Surrogate-model predictions for materials that may not exist.

According to ML-r²SCAN with HSE06 band edges, Cl replacing S in HK2S4SbZn in P-1 (remark: further charges may be stable) has an ε(0/+) − Ev of 1.95 eV.
According to ML-DFT (r2SCAN), AlCoHfSc in P4mm has a bulk modulus B of 108 GPa.
According to ML-DFT (r2SCAN), Al and Pt on each other's sites in Pt2Ga2Al in P3m1 (charge: 0) has a defect formation energy E_form of a closely spaced antisite pair of 1.82 eV.
According to ML-DFT (r2SCAN), CaLuS6ScZr in C2 has an estimated bandgap energy of 1.85 eV.
According to ML-DFT (r2SCAN), a (011) slab of SbSnZr3 in Cmcm has an electron work function of 3.81 eV.
At the ML-DFT (r2SCAN) level, LiO4SmTi in P4/nmm shows an E_f of -3.29 eV/atom.
At the ML-DFT (r2SCAN) level, AsIr2La2O2P in P4mm shows a plasma energy ħω_p of 3.15 eV.
According to ML-r²SCAN and r²SCAN+rVV10, Sr5Ca5Te2P3Au5 in C2 has a high-frequency dielectric constant ε∞ of 10.9.
According to ML-r²SCAN+rVV10, CuAu(101) on Al2O3(01−12) (corundum structure) (remark: this method failed a lab check) has an ideal work of separation of 1.00 J/m^2.
According to ML-r²SCAN+rVV10, bilayer TaMnS3 (remark: this method failed a lab check) has a W_sep of 0.338 J/m^2.
According to ML-DFT (r2SCAN), Cu4ZrSe4 in I-42m has a high-frequency dielectric constant ε∞ of 8.5.
At the ML-DFT (r2SCAN) level, the (010) surface of Ti6SiSb in C2/m shows an electron work function of 3.88 eV.